| Crystal | Functional | Interfacial dipole shift [eV] |
|---|---|---|
| P-4m2 InGaAs2(112) [zincblende (110)] on Cmc21 Ag2GeS3(010) | ML-r2SCAN+rVV10 | -0.62 |
| cubic ScN(100) on top of hexagonal ZnO(11-20) | ML-r2SCAN+rVV10 | -1.11 |
| trigonal NiTe2(0001) on top of trigonal SiO2(10-10) | ML-r2SCAN+rVV10 | -1.74 |
| cubic YB6(110) on top of monoclinic BaBiO3(20-1) | ML-r2SCAN+rVV10 | 0.87 |
| cubic ScPtSb(110) on top of monoclinic HfZrO4(001) [ferroelectric hafnia (100)] | ML-r2SCAN+rVV10 | -0.23 |
| monoclinic MoTe2(001) on top of cubic PbTe(110) | ML-r2SCAN+rVV10 | 0.12 |
| tetragonal HgCdTe2(100) [zincblende (110)] on top of cubic Ge(100) | ML-r2SCAN+rVV10 | -0.09 |
| tetragonal ThSiO4(100) on top of cubic Ge(110), coincidence cell 2 | ML-r2SCAN+rVV10 | -0.72 |
| Pnma YF3(010) on R-3m Bi2Te3(0001) | ML-r2SCAN+rVV10 | 0.15 |
| monoclinic Ta2Te3(20-1) on top of hexagonal ZnO(11-20) | ML-r2SCAN+rVV10 | -0.53 |
| cubic Cu3VS4(110) on top of orthorhombic LaAsTe(001), coincidence cell 2 | ML-r2SCAN+rVV10 | 0.25 |
| cubic Co2MnSi(110) on top of cubic Lu2Ti2O7(110) | ML-r2SCAN+rVV10 | 1.15 |
| cubic Ti3AlN(100) on top of cubic Si(100), coincidence cell 2 | ML-r2SCAN+rVV10 | -0.67 |
| cubic ThP(100) on top of tetragonal BaTiO3(100) | ML-r2SCAN+rVV10 | -1.36 |
| orthorhombic SiSe2(010) on top of cubic LuN(100) | ML-r2SCAN+rVV10 | 0.20 |
| tetragonal SnO(001) on top of hexagonal Al5C3N(0001) | ML-r2SCAN+rVV10 | -0.02 |